Estimated by a model fitted to DFT

Formula  Symmetry  Case  Functional  Result
3C-silicon carbide  -  calcium–iodine complex (Ca_C–I_C)  estimated hybrid DFT (HSE06)  pair binding energy (isolated defects minus complex) for Ca_C (q = -1) + I_C (q = +1) ⇌ (Ca_C–I_C) (q = 0) 1.93 eV
diamond cubic Si  Fd-3m  Mo on Si's site next to interstitial vanadium (V, which isn't a vacancy)  ML-hybrid DFT (HSE06)  pair binding energy (isolated defects minus complex) for Mo_Si (q = 0) + vanadium_i (q = +1) ⇌ (Mo_Si–vanadium_i) (q = +1) 0.92 eV
MgO (magnesium oxide)  -  boron–beryllium complex (B_Mg–Be_i)  surrogate hybrid DFT (HSE06)  pair binding energy (isolated defects minus complex) for n-type limit, E_F = E_c 3.57 eV
ZnSe (zinc selenide)  -  phosphorus–manganese complex (P_Se–Mn_i)  estimated hybrid DFT (HSE06)  pair binding energy (isolated defects minus complex) for neutral defects 2.6 eV
ferroelectric orthorhombic hafnium oxide  -  silver–yttrium complex (Ag_Hf–Y_Hf)  ML-estimated hybrid DFT (HSE06)  pair binding energy (isolated defects minus complex) for n-type limit, E_F = E_c -0.34 eV
θ-alumina  C2/m  germanium–vacancy complex (Ge_Al–V_O)  ML-predicted hybrid DFT (HSE06)  pair binding energy (isolated defects minus complex) for Ge_Al (q = +1) + V_O (q = 0) ⇌ (Ge_Al–V_O) (q = +1) 1.59 eV
InGaZnO4  P2/m  P on Zn's site next to S on O's site, an ordered alloy  surrogate hybrid DFT (HSE06)  pair binding energy (isolated defects minus complex) for n-type limit, E_F = E_c 0.22 eV
β-gallium oxide  -  iron–copper complex (Fe_Ga–Cu_i)  ML-hybrid DFT (HSE06)  pair binding energy (isolated defects minus complex) for E_F = E_v + E_g/2 0.19 eV